Within ML-r2SCAN, Mg14HfNb (Amm2) is found to have a plasma frequency of 3.5 eV.
Within ML-r2SCAN, La4YPd2Pt3Rh2 (C2/m) is found to have a plasma frequency of 2.8 eV.
Within ML-r2SCAN, Ba3Pd4As4 (Immm) is found to have a plasma frequency of 3.1 eV.
Within ML-r²SCAN+rVV10, Ti12Mn8Si5Te15S10 (C2/m) is found to have a plasma frequency of 1.2 eV.
SrNi4Sn6 (I-42m) was studied in ML-r2SCAN, where its plasma frequency equals 3.6 eV.
Within ML-r2SCAN, Er2Zr (Pnma) is found to have a plasma frequency of 2.4 eV.
Within ML-r2SCAN, LaYAs4Ge2 (P-6m2) is found to have a plasma frequency of 3.4 eV.
Sr2InNi4Ir (P3) was studied in ML-r2SCAN, where its plasma frequency equals 2.8 eV.
CaLaPtZn (Amm2) was studied in ML-r2SCAN, where its plasma frequency equals 3.4 eV.
Cs2LaS2 (R-3m) was studied in ML-r2SCAN, where its plasma frequency equals 2.0 eV.
Within ML-r2SCAN, Sc5ZrIn3 (P63/mcm) is found to have a plasma frequency of 2.1 eV.
Within ML-r2SCAN, Zr5Ta2B5MoN3 (P1) is found to have a plasma frequency of 3.0 eV.
Within ML-r2SCAN, Ba4Pt4As3 (C2/c) is found to have a plasma frequency of 1.9 eV.
Within ML-r²SCAN, from the Fermi surface, Ba3Y6Ni3Se8S (R3m) is found to have a mean plasma frequency of 1.2 eV.
Ca6CuSb2 (P-62m) was studied in ML-r²SCAN+rVV10, where its plasma frequency equals 1.6 eV.
Within ML-r²SCAN+rVV10, NiPtTe2 (P3m1) is found to have a plasma frequency of 4.8 eV.
TiMnRu2 (Fm-3m) was studied in ML-r2SCAN, where its plasma frequency equals 4.2 eV.
Within ML-r2SCAN, Zr2Al6Cu5Pd8 (P-6m2) is found to have a plasma frequency of 3.6 eV.
SrMg2Sc3Ag2IrAu4 (P3m1) was studied in ML-r2SCAN, where its plasma frequency equals 3.7 eV.
Al3Ir2Au6Se3 (P4/nmm) was studied in ML-r2SCAN, where its plasma frequency equals 3.4 eV.
Ca5Pd6Ge6 (Im-3m) was studied in ML-r2SCAN, where its plasma frequency equals 3.5 eV.
Within ML-r2SCAN, Hf3In2Ga (P-1) is found to have a plasma frequency of 3.4 eV.
NiBaZn (Imm2) was studied in ML-r2SCAN, where its plasma frequency equals 3.3 eV.
Sc12Ta7Fe21Co8 (P4/mmm) was studied in ML-r2SCAN, where its plasma frequency equals 2.4 eV.